Machine-learning estimates, not calculations

According to ML-r2SCAN+rVV10, PtGe(001) with a CuS₂(100) overlayer has a work of separation (WoS) of 1 J/m2.

At the ML-r2SCAN+rVV10 level, BaF₂(111) with a Dy(10-11) overlayer (remark: this method failed a lab check: work of separation) shows a work of separation (WoS) of 0.9 J/m2.